Calculated results with some random noise added

Compound & Space group & System & Method & Remark & Result \\
\hline
monoclinic ZrO2 & P21/c & nearest-neighbor pair of niobium in place of one zirconium atom and substitutional magnesium on the zirconium sublattice & approximate HSE06 & - & binding energy associated with Mg_Zr(-2) + Nb_Zr(+1) → Mg_Zr–Nb_Zr(-1) 0.73 eV \\
quartz-type GeO2 & - & +3 state of Cr interstitial, unpaired electrons: 3 & approximate r2SCAN & - & activation energy for migration (along [0 0 1]) 0.7 eV \\
SiGe, ordered as zinc blende (the real alloy is random) & - & B_Si substitutional defect directly beside the Si monovacancy & approximate HSE06 & B_Si–v_Si(-3) can rearrange into a lower defect; B_Si–v_Si can rearrange into a lower defect; B_Si(-1) can rearrange into a lower defect & binding energy (positive if they attract) (B_Si(-1) + v_Si(-2) → B_Si–v_Si(-3)) -0.45 eV \\
4H-SiC & P63mc & silicon vacancy beside scandium replacing a silicon atom & approximate HSE06 & Sc_Si–v_Si(0) can rearrange into a lower defect; the host may rearrange around Sc_Si–v_Si(0); Sc_Si–v_Si(-1) can rearrange into a lower defect; Sc_Si–v_Si can rearrange into a lower defect & ε(0/-1) referenced to the valence band edge 1.37 eV \\
BN & F-43m & Zn migration by the interstitial mechanism, zinc-blende, charge +2 & approximate r2SCAN & - & migration energy (in all three dimensions) 1.89 eV \\
silicon & - & 0 state of Ge_Si–V_Si pair & approximate r2SCAN & - & rate-limiting migration barrier (in all three dimensions) 0.9 eV \\
wurtzite AlN & - & Zn occupying one Al site directly beside the Y-on-Al substitution & approximate HSE06 & - & binding energy of the 0 complex -0.27 eV \\
α-quartz SiO2 & - & S on O's site next to interstitial K & approximate HSE06 & S_O–K_i(+1) is lower with its parts further apart; the host may rearrange around S_O–K_i(-1) & transition level for +1/-1 relative to the VBM 6.23 eV \\
hafnon, HfSiO4 & - & P in place of one Si atom next to the Si vacancy & approximate HSE06 & P_Si–v_Si(-5) has rearranged away from the named sites; P_Si–v_Si(-5) may not be converged; P_Si–v_Si can rearrange into a lower defect; v_Si(-4) may not be converged; v_Si can rearrange into a lower defect & binding energy (positive if they attract) (P_Si(-1) + v_Si(-4) → P_Si–v_Si(-5)) -0.57 eV \\
GaAs & F-43m & K_i carrying total charge +1, zinc-blende & approximate r2SCAN & - & diffusion barrier (in all three dimensions) 1.67 eV \\
Y2O3 & Ia-3 & C_O + V_O complex [-2], bixbyite & approximate r2SCAN & At the highest saddle the closed shell isn't the lowest electronic state & long-range migration barrier (in all three dimensions) 1.79 eV \\
LaAlO3 & - & interstitially diffusing Fe [+3], rhombohedral, unpaired electrons: 3 & approximate r2SCAN & - & rate-limiting migration barrier (along [1 2 -1]) 2.39 eV \\